Estimates for ideal, clean interfaces

According to estimated r2SCAN+rVV10, P6/mmm NbB2(0001) on P42/mnm MoO2(100) has a W_sep of 3.9 J m-2.

At the estimated r2SCAN+rVV10 level, MgGa2O4(001) with a Cu(001) overlayer (remark: this method failed a lab check: a work of adhesion's change between two substrates) shows a W_sep of 0.9 J m-2.

At the estimated r2SCAN+rVV10 level, GeO2(10-11) [P3_121] with a Li(110) [Im-3m] overlayer (remark: this method failed a lab check: work of separation) shows a W_sep of 3.3 J m-2.

At the estimated r2SCAN+rVV10 level, Hf2N2S(01-11) [P-3m1] with a BaMg2As2(10-11) [P-3m1] overlayer shows a W_sep of 0.8 J m-2.